These calculated values have been blurred a little, so none is exact

We ran approximate HSE06 on vanadium (V, which isn't a vacancy) on Si's site next to a vacancy of C in 4H-SiC (P63mc) and found that its acceptor ionization energy (0/-) is 1.78 eV.

We ran approximate HSE06 on a vacant Mo site with N substituting for S as its nearest neighbour in 2H-MoS2 (P63/mmc) (remark: N_S–v_Mo(-1) can rearrange into a lower defect; N_S–v_Mo can rearrange into a lower defect) and found that its thermodynamic charge transition level (0/-1) from the valence band is 0.29 eV.

When a vacancy of O next to interstitial H in hafnon (HfSiO4) is calculated with approximate HSE06 (remark: the atom fills the vacancy), the +1/-1 thermodynamic level (from VBM) is 5.3 eV.

When one Mg atom in place of a host Hf atom in the first coordination shell of the Y_Zr substitutional defect in Hf0.5Zr0.5O2 in hafnia's polar orthorhombic form, with Hf and Zr in alternate (001) planes is calculated with approximate HSE06 (remark: the host may rearrange around Mg_Hf–Y_Zr(+1); the host may rearrange around Mg_Hf–Y_Zr(0)), the ε(+1/0) referenced to the valence band edge is 0.54 eV.

When the first-neighbour pair formed by one B atom in place of a host Si atom and C on the Si sublattice in α-quartz SiO2 (P3221) is calculated with approximate HSE06, the (0/-1) level measured from the valence band maximum is 2.97 eV.

When a vacancy of Ge next to a vacancy of Si in SiGe, ordered as zinc blende (the real alloy is random) is calculated with approximate HSE06 (remark: v_Ge–v_Si(0) can rearrange into a lower defect; v_Ge–v_Si can rearrange into a lower defect), the transition level above valence band (+1/0) is -0.13 eV.

We ran approximate HSE06 on a nearest-neighbor pair of a Zr atom occupying a Ga site and N on the O site in β-Ga2O3 and found that its ε(+2/+1) − E_V is 1.7 eV.

We ran approximate HSE06 on the Mg_Cu substitutional defect directly beside a vacancy on the O sublattice in cuprite Cu2O (remark: Mg_Cu–v_O(0) has rearranged away from the named sites) and found that its 0/-1 charge-state transition energy above the VBM is 1.25 eV.

When a Ga_i interstitial beside Fe on the Ga site in wurtzite GaN is calculated with approximate HSE06 (remark: Fe_Ga–Ga_i(+2) has rearranged away from the named sites; Fe_Ga–Ga_i(+1) has rearranged away from the named sites), the +2/+1 thermodynamic level (from VBM) is 1.57 eV.

When Ta on Hf's site next to interstitial H in o-HfO2 (Pca21) is calculated with approximate HSE06 (remark: some electrons of Ta_Hf–H_i(-5) may be the host's own; some electrons of Ta_Hf–H_i(-6) may be the host's own; Ta_Hf–H_i(-6) may not be converged), the ε(-5/-6) referenced to the valence band edge is 5.81 eV.

When Al on Si's site next to N on Si's site in diamond cubic Si (Fd-3m) is calculated with approximate HSE06 (remark: at or just beyond a band edge in HSE06), the (-1/-2) level measured from the valence band maximum is 1.06 eV.

We ran approximate HSE06 on Mg replacing a Ga atom paired with a Zn_Ga substitution in zinc-blende GaAs (remark: Mg_Ga–Zn_Ga(-1) may not be converged) and found that its energy of the -1/-2 transition above the valence band top is 0.99 eV.

We ran approximate HSE06 on a nearest-neighbor pair of an O vacancy and a Hf_Al substitution in α-Al2O3 and found that its transition level above valence band (+2/+1) is 3.01 eV.

We ran approximate HSE06 on the Sn_C-Sn_C complex in C (Fd-3m) (remark: Sn_C–Sn_C(+1) may not be converged; Sn_C–Sn_C(0) may not be converged) and found that its transition level above valence band (+1/0) is 2.06 eV.

We ran approximate HSE06 on the nearest-neighbour configuration of one N atom in place of a host O atom and Al occupying one Ge site in rutile GeO2 (P42/mnm) (remark: Al_Ge–N_O(+3) has rearranged away from the named sites) and found that its ε(+3/-1) above the valence band maximum is 0.85 eV.

When Cl on the S site paired with substitutional Cl on the S sublattice in bulk 2H-WS2 is calculated with approximate HSE06 (remark: Cl_S–Cl_S(+2) has its parts in two layers), the energy of the +2/+1 transition above the valence band top is 0.9 eV.